Approximate values from a learned model (not first-principles results)

ML-r2SCAN on a learned potential's paths gives B migration by the vacancy mechanism in Nb2Ir5GaB2 (P4/mbm) (path: the easiest) an E_mig of 2.74 eV.